Properties predicted by machine learning for known or invented materials.

With ML-DFT-r2SCAN, we obtain for monoclinic Sc₁₂Sn₃Ge₄Te₃S₁₂ in P2/m a universal anisotropy index A^U of 0.66. Calculations on hexagonal ZrRh in P6̄m2 with ML-DFT-r2SCAN yield a universal anisotropy index A^U of 1.18. Calculations on V3MnAl2 in P4mm with ML-DFT-r2SCAN yield a universal anisotropy index A^U of 0.66. With ML-r2SCAN+rVV10, we obtain for trigonal Cu₃PdSbSe₅ in P3m1 a universal anisotropy index A^U of 0.64. Calculations on tetragonal Rb₇UCd₃Br₁₈ in I4/mmm with ML-r2SCAN+rVV10 yield a universal anisotropy index A^U of 0.57. Calculations on hexagonal Mg₃Ga₂Cu₃Tc₂Ni₂ in P6/mmm with ML-DFT-r2SCAN yield a universal anisotropy index A^U of 0.36. With ML-DFT-r2SCAN, we obtain for rhombohedral BaNb₂P₂S₁₁ in R3̄m a universal anisotropy index A^U of 1.47. With ML-DFT-r2SCAN, we obtain for orthorhombic Fe₂CoNi₂Ir₅ in Cccm a universal anisotropy index A^U of 0.55. With ML-r2SCAN+U, we obtain for rhombohedral Fe₅Si(PO₄)₆ in R3 a universal anisotropy index A^U of 0.279. With ML-DFT-r2SCAN, we obtain for tetragonal Rh₂IrCu in P4/mmm a universal anisotropy index A^U of 0.46. With ML-DFT-r2SCAN, we obtain for cubic ordered IrGa₀.₅In₀.₅ in Fm3̄m a universal anisotropy index A^U of 1.29. With ML-DFT-r2SCAN, we obtain for orthorhombic Ca₄Hf₂ReO₁₀ in Pbca a universal anisotropy index A^U of 0.122. Calculations on rhombohedral Pd₂RhS₂ in R3̄m with ML-DFT-r2SCAN yield a universal anisotropy index A^U of 0.87. With ML-DFT-r2SCAN, we obtain for orthorhombic Au₂Pd₅B₄ in Fmmm a universal anisotropy index A^U of 1.76. With ML-DFT-r2SCAN, we obtain for MgScCu3GePt in Pmmn a universal anisotropy index A^U of 0.74. Calculations on tetragonal Y₂Ni₃CuGa₄ in P4̄m2 with ML-DFT-r2SCAN yield a universal anisotropy index A^U of 1.30. With ML-DFT-r2SCAN, we obtain for tetragonal CaAgDyF₆ in P4₂nm a universal anisotropy index A^U of 3.6. Calculations on Co2CrV3(AsO4)6 in P1 with ML-r2SCAN+U yield a universal anisotropy index A^U of 0.30. With ML-DFT-r2SCAN, we obtain for monoclinic MnSc₂ZrS₆ in C2/c a universal anisotropy index A^U of 0.251. With ML-DFT-r2SCAN, we obtain for GaCoAg8Au8 in P63/mmc a universal anisotropy index A^U of 0.61. With ML-r2SCAN+rVV10, we obtain for Sr3LaBiS6 in P1 a universal anisotropy index A^U of 0.37. With ML-r2SCAN+rVV10, we obtain for hexagonal TiNiTe₆Se in P6₃/mmc a universal anisotropy index A^U of 3.6. Calculations on tetragonal HfTiSi₂C₂ in P4mm with ML-DFT-r2SCAN yield a universal anisotropy index A^U of 0.40. Calculations on Y4SnN2S in P-6m2 with ML-DFT-r2SCAN yield a universal anisotropy index A^U of 0.031. With ML-DFT-r2SCAN, we obtain for monoclinic SiIn₃Cu₄ in C2/m a universal anisotropy index A^U of 1.04. Calculations on rhombohedral GePbS₂O₈ in R3 with ML-DFT-r2SCAN yield a universal anisotropy index A^U of 0.93. Calculations on orthorhombic CaYAu₂Ga₄ in Amm2 with ML-DFT-r2SCAN yield a universal anisotropy index A^U of 0.35. With ML-r2SCAN+U, we obtain for monoclinic Co₂Si(P₂O₇)₂ in C2/c a universal anisotropy index A^U of 0.63. Calculations on monoclinic MgRu₃₀Zn₄Si in C2/m with ML-DFT-r2SCAN yield a universal anisotropy index A^U of 0.229. Calculations on tetragonal OsC₂Al in P4₂/mmc with ML-DFT-r2SCAN yield a universal anisotropy index A^U of 1.15. With ML-DFT-r2SCAN, we obtain for Mg8V3PtRh2W3 in P3m1 a universal anisotropy index A^U of 0.45. Calculations on Li4PTa4 in I-42m with ML-DFT-r2SCAN yield a universal anisotropy index A^U of 1.05.